Estimates, from a fitted model

For each compound: ML-estimated refractive index n; ML-estimated fundamental gap [eV]
Ni<sub>0.7</sub>Mg<sub>0.2</sub>Ca<sub>0.08</sub>Cd<sub>0.02</sub>O<sub>2</sub>H<sub>2</sub> | 1.72, 3.9
Cu<sub>0.65</sub>Al<sub>2</sub>Ni<sub>0.35</sub>O<sub>4</sub> | 1.87, 2.7
Cs3BiBr6 | 1.84, 2.9
Al1 H1 Ni1 O5 Si1 | 1.75, 4.8
AlSnH2O2F3 | 1.69, 4.7
Ga<sub>0.91</sub>Yb<sub>0.09</sub>BO<sub>3</sub> | 1.80, 4.1
H8 Mo1 N2 O4 (space group Pnma) | 1.67, 3.9
Cl5 Ge2 N1 | 1.68, 4.9
Gd2 Ge3 O10 Pb1 | 1.95, 4.2
Ba2 Ge1 S3 | 2.40, 2.6
Sb1 Sr1 | 3.19, 0.45
Li<sub>0.8</sub>Cs<sub>0.2</sub>PF<sub>6</sub> | 1.33, 10.8
Ca3 H12 O12 Sc2 | 1.65, 6.0
F14 Ga3 K5 | 1.40, 8.5
Ca11Te3H6Pd2O27 | 1.88, 2.3
K1 Mg1 N1 | 2.19, 1.8